{"compound": "NdEuB₂O₆", "space_group": "R3̄", "method": "ML-DFT (r2SCAN)", "electron effective mass [m_e]": 11.6}
{"compound": "Ba2NpSe2S2", "space_group": "I4/mmm", "method": "ML-r2SCAN+rVV10", "electron effective mass [m_e]": 3.1}
{"compound": "N₈H₈NaCoO₁₂", "space_group": "Fm3̄", "method": "ML-DFT (r2SCAN)", "electron effective mass [m_e]": 10.7}
{"compound": "LaBaF₅", "space_group": "P2₁/c", "method": "ML-DFT (r2SCAN)", "electron effective mass [m_e]": 38}
{"compound": "AlCsTeS", "space_group": "Cc", "method": "ML-r2SCAN+rVV10", "electron effective mass [m_e]": 0.49}
{"compound": "C₈H₁₆Br₄S₂Te", "space_group": "P2₁/c", "method": "ML-r2SCAN+rVV10", "electron effective mass [m_e]": 2.18}
{"compound": "MgCoS2", "space_group": "P21/m", "method": "ML-DFT (r2SCAN)", "electron effective mass [m_e]": 4.5}
{"compound": "VCu₂O₃", "space_group": "P1", "method": "ML-r2SCAN+U", "electron effective mass [m_e]": 2.12}